Machine-learning estimates, not calculations

Within ML-estimated hybrid DFT (HSE06), As incorporated on the Zn sublattice adjacent to Cr at an interstitial site (As_Zn–Cr_i) in ZnTe in F-43m, No. 216 (remark: shallow levels aren't counted) is found to have a trap level Et − Ev (0/-) of 1.31 eV.
A vacancy of Si next to interstitial Na in 4H-SiC in P63mc was studied in ML-hybrid DFT (HSE06) (remark: shallow levels aren't counted), where its trap level Et − Ev (-/2-) equals 2.03 eV.
Within estimated hybrid DFT (HSE06), Ba incorporated on the Hf sublattice adjacent to Cu incorporated on the Hf sublattice (Ba_Hf–Cu_Hf) in m-HfO2 (remark: shallow levels aren't counted) is found to have a trap level Et − Ev (0/-) of 0.89 eV.
Ag on Si's site next to Mg on Si's site in diamond cubic Si in Fd-3m was studied in ML-estimated hybrid DFT (HSE06) (remark: shallow levels aren't counted), where its trap level Et − Ev (+/0) equals 0.14 eV.
Within ML-estimated hybrid DFT (HSE06), Al incorporated on the Ca sublattice adjacent to I incorporated on the F sublattice (Al_Ca–I_F) in CaF2 in Fm-3m, No. 225 (remark: shallow levels aren't counted) is found to have a trap level Et − Ev (-/2-) of 9.37 eV.
Within ML-hybrid DFT (HSE06), As incorporated on the N sublattice adjacent to Ga incorporated on the Al sublattice (As_N–Ga_Al) in wurtzite AlN (remark: shallow levels aren't counted) is found to have a trap level Et − Ev (2+/+) of 0.72 eV.
N incorporated on the Se sublattice adjacent to C at an interstitial site (N_Se–C_i) in zinc-blende ZnSe was studied in ML-hybrid DFT (HSE06) (remark: shallow levels aren't counted), where its trap level Et − Ev (0/-) equals 1.53 eV.
Be incorporated on the Si sublattice adjacent to Sb incorporated on the Si sublattice (Be_Si–Sb_Si) in alpha-quartz SiO2 was studied in ML-predicted hybrid DFT (HSE06) (remark: shallow levels aren't counted), where its trap level Et − Ev (0/-) equals 2.06 eV.
Within ML-hybrid DFT (HSE06), F incorporated on the S sublattice adjacent to F at an interstitial site (F_S–F_i) in 2H-WS2 (remark: shallow levels aren't counted) is found to have a trap level Et − Ev (0/-) of 1.44 eV.
Mo on Zr's site next to Sr on Zr's site in monoclinic ZrO2 in P21/c was studied in ML-hybrid DFT (HSE06) (remark: shallow levels aren't counted), where its trap level Et − Ev (2+/0) equals 0.86 eV.
Within ML-estimated hybrid DFT (HSE06), interstitial Li next to interstitial Ni in cubic Y2O3 in Ia-3 (remark: shallow levels aren't counted) is found to have a trap level Et − Ev (3+/2+) of 1.65 eV.
Mg incorporated on the Zn sublattice adjacent to Ni at an interstitial site (Mg_Zn–Ni_i) in wurtzite ZnO in P6_3mc, No. 186 was studied in surrogate hybrid DFT (HSE06) (remark: shallow levels aren't counted), where its trap level Et − Ev (2+/+) equals 0.91 eV.
Al incorporated on the Ga sublattice adjacent to Re incorporated on the Ga sublattice (Al_Ga–Re_Ga) in wurtzite GaN in P6_3mc, No. 186 was studied in ML-hybrid DFT (HSE06) (remark: shallow levels aren't counted), where its trap level Et − Ev (3+/2+) equals 0.62 eV.
F at an interstitial site adjacent to Fe at an interstitial site (F_i–Fe_i) in cubic diamond (C) was studied in ML-hybrid DFT (HSE06) (remark: shallow levels aren't counted), where its trap level Et − Ev (+/0) equals 1.77 eV.
Li incorporated on the Ga sublattice adjacent to the Ga vacancy (Li_Ga–V_Ga) in zinc-blende GaAs was studied in surrogate hybrid DFT (HSE06) (remark: shallow levels aren't counted), where its trap level Et − Ev (0/-) equals 0.29 eV.
Zn incorporated on the Hf sublattice adjacent to the Hf vacancy (Zn_Hf–V_Hf) in ordered Hf0.5Zr0.5O2 in Pc, No. 7 (ordered mixed crystal) was studied in ML-estimated hybrid DFT (HSE06) (remark: shallow levels aren't counted), where its trap level Et − Ev (2-/3-) equals 1.99 eV.
The N vacancy adjacent to Mn at an interstitial site (V_N–Mn_i) in β-Si3N4 was studied in surrogate hybrid DFT (HSE06) (remark: shallow levels aren't counted), where its trap level Et − Ev (2-/3-) equals 5.63 eV.
Within ML-predicted hybrid DFT (HSE06), Li on Mo's site next to interstitial vanadium (V, which isn't a vacancy) in 2H-MoS2 in P63/mmc (remark: shallow levels aren't counted) is found to have a trap level Et − Ev (0/-) of 0.64 eV.
Within ML-estimated hybrid DFT (HSE06), C on O's site next to Mn on Ga's site in β-Ga2O3 in C2/m (remark: shallow levels aren't counted) is found to have a trap level Et − Ev (0/-) of 3.18 eV.
Fe incorporated on the Al sublattice adjacent to the O vacancy (Fe_Al–V_O) in alpha-Al2O3 was studied in ML-estimated hybrid DFT (HSE06) (remark: shallow levels aren't counted), where its trap level Et − Ev (0/-) equals 4.77 eV.
Li on La's site next to N on O's site in hexagonal La2O3 in P-3m1 was studied in estimated hybrid DFT (HSE06) (remark: shallow levels aren't counted), where its trap level Et − Ev (3+/2+) equals 1.67 eV.
Within estimated hybrid DFT (HSE06), K incorporated on the Ge sublattice adjacent to Sb incorporated on the Ge sublattice (K_Ge–Sb_Ge) in zinc-blende Si0.5Ge0.5 in F-43m, No. 216 (ordered mixed crystal) (remark: shallow levels aren't counted) is found to have a trap level Et − Ev (-/2-) of 0.77 eV.
Within ML-estimated hybrid DFT (HSE06), Re incorporated on the W sublattice adjacent to Re incorporated on the W sublattice (Re_W–Re_W) in 2H-WSe2 (remark: shallow levels aren't counted) is found to have a trap level Et − Ev (2+/+) of 0.49 eV.
Hf incorporated on the B sublattice adjacent to Hf incorporated on the B sublattice (Hf_B–Hf_B) in c-BN was studied in ML-predicted hybrid DFT (HSE06) (remark: shallow levels aren't counted), where its trap level Et − Ev (+/0) equals 4.09 eV.
Within ML-hybrid DFT (HSE06), Ga incorporated on the Ce sublattice adjacent to Ti incorporated on the Ce sublattice (Ga_Ce–Ti_Ce) in ceria (CeO2) (remark: shallow levels aren't counted) is found to have a trap level Et − Ev (2+/+) of 0.61 eV.
Within estimated hybrid DFT (HSE06), Be on In's site next to La on Ga's site in InGaZnO4 in P2/m (an ordered alloy) (remark: shallow levels aren't counted) is found to have a trap level Et − Ev (2+/+) of 0.12 eV.